Rough figures, taken from calculations and perturbed at random

Task: estimate the approximate HSE06 result for calcium in place of one hafnium atom next to zirconium replacing a hafnium atom in monoclinic HfO2.
Answer: complex binding energy with E_F at mid-gap -0.22 eV